Crystal  Space group  Case  Theory  Remark  Result
Na(100) [Im-3m]/MgTiO3(0001) [R-3] junction  -  -  ML-r²SCAN+rVV10  this method failed a lab check  work of separation 1.01 J/m²
tetragonal AlTi4O4  I4/m  -  ML-r2SCAN meta-GGA  -  bulk modulus 187 GPa
rhombohedral silver aluminate  R-3m  chlorine dopant on an oxygen site  ML-HSE06 hybrid DFT  further charges may be stable  transition level above valence band (+1/0) 2.75 eV
rhombohedral NiSbMnF6  R3m  -  ML-HSE06 hybrid DFT  -  estimated band gap 3.95 eV
RuAl(110) on AlN(10−10)  -  -  ML-r²SCAN+rVV10 with HSE06 band edges  -  electron barrier 3.08 eV
(301)-oriented tetragonal SmIr2B2C surface  I4/mmm  -  ML-r2SCAN meta-GGA  -  work function 4.11 eV
interface between LaPd5 and AlP(110)  -  -  ML-r²SCAN with HSE06 band edges  this method failed a lab check  electron barrier 0.85 eV
monoclinic BaCa4Pt  C2/c  -  ML-r2SCAN meta-GGA  -  shear modulus 9.3 GPa